# Values estimated by a neural network for real and hypothetical materials

Crystal	Symmetry	Case	Theory	Defect formation energy [eV]
Fe2Pt9Ag	P4/mmm	neutral V_Pt, μ_Pt at the Pt-rich limit	ML-DFT-r2SCAN	1.12